# Neural-network predictions for possibly hypothetical materials (not calculations)

- junction between In0.5Ga0.5As0.3125P0.6875 and Si, (001) orientation, at the in-plane lattice constant of Si: ML-HSE06+SOC (remark: this method failed a lab check) conduction band offset of the second layer with respect to the first layer -0.29 eV
- AlB3O6 (P63/mmc, hexagonal): ML-r²SCAN+rVV10 (remark: without LO-TO splitting) highest-frequency Γ mode without LO–TO splitting 1552 cm^-1
- SrSb2Te4(110) (C2/m, monoclinic): ML-r²SCAN+rVV10 surface energy σ 0.31 J m-2
- K in an hcp Co matrix (T = 650 K): ML-r2SCAN grain boundary segregation free energy -1.74 eV
- ordered Zn0.75Cd0.25Bi3SbSe1.75S5.25 (P1, triclinic): ML-r²SCAN and r²SCAN+rVV10 static k value 46.2
- amorphous Si0.44Te0.38Zn0.18: ML-r²SCAN+rVV10 (remark: a learned potential made the glass) material density 4.29 g cm⁻³
- Au16S7 (gold sulfide) (I-43m, cubic): ML-r²SCAN, quasi-harmonic to first order mean linear thermal expansion coefficient at room temperature from r2SCAN 8.8 10⁻⁶/K
- OsNbO4 (osmium niobium oxide) (I41/a, tetragonal), neutral vacant Os site (VOs), Os-rich: ML-r²SCAN+rVV10 formation enthalpy -0.57 eV
- CdC4N2H4Cl2 (C2/m, monoclinic), substitutional S impurity at the Cl site (SCl): ML-r²SCAN+rVV10 with HSE06 band edges (remark: further charges may be stable) (0/-1) level relative to the valence band maximum 2.31 eV
- Rb2PbO2 (rubidium lead oxide) (P-1, triclinic), substitutional H impurity at the Pb site (HPb): ML-r²SCAN with HSE06 band edges (remark: further charges may be stable) (0/-1) level relative to the valence band maximum 2.13 eV
- amorphous Te0.46Ge0.38Ga0.08Se0.08: ML-r²SCAN+D3 (remark: a learned potential made the glass) estimated bandgap without tail states 1.05 eV
- a-Lu0.6Dy0.4O1.5 on 4H-SiC: ML-r²SCAN with hybrid band edges (remark: a learned potential made the glass; this method failed a lab check; 4f levels left out) electron tunneling barrier -0.10 eV
- CeTe3 bilayer: ML-r²SCAN+rVV10 (remark: this method failed a lab check) separation work 0.369 J m-2
- RbCdP3O9 (C2/c, monoclinic), substitutional Co impurity at the Cd site (CoCd), in the growth that favours it most: ML-r²SCAN with HSE06 band edges (remark: further charges may be stable) defect formation enthalpy with the Fermi energy at midgap 0.10 eV
- Nb2AgF12 bilayer: ML-r²SCAN+rVV10 (remark: this method failed a lab check) separation work 0.255 J m-2
- Na2ZnSnSe4 (I-4): ML-r²SCAN+rVV10 E_form -0.87 eV per atom
- PbCu7O8 (lead copper oxide) (P3m1, trigonal), Cu self-interstitial (Cu_i): ML-r²SCAN with HSE06 band edges (remark: further charges may be stable) (+1/0) level relative to the valence band maximum 1.73 eV
- Y3InO6 (R-3): ML-r2SCAN r2SCAN-BTE orientationally averaged lattice thermal conductivity at room temperature in the isotopically pure limit 12.2 W m-1 K-1
- V5BiPbO12 (Pmmn), (100) surface: ML-r2SCAN E_vac − E_VBM 4.44 eV
- BaSe (barium selenide) (Fm-3m, cubic), H interstitial defect (H_i), in the growth that favours it most: ML-r²SCAN+rVV10 with HSE06 band edges (remark: further charges may be stable) defect formation enthalpy with the Fermi energy at midgap 1.71 eV
- ZrSiS contact to h-BN monolayer: ML-r²SCAN+rVV10 unrelaxed separation energy per unit area 0.28 J m-2
- YReN2 (yttrium rhenium nitride) (P-1, triclinic), (011) surface plane: ML-r2SCAN surface energy σ 1.69 J m-2
- AgGeTaO5 (C2/m, monoclinic), at 300 K: ML-r2SCAN isotopically pure lattice thermal conductivity 1.92 W m-1 K-1
- I41/a BaWO4 (101)/Fm-3m SrO (100) heterointerface: ML-r²SCAN+rVV10 with HSE06 band edges valence band offset of the film with respect to the substrate -2.04 eV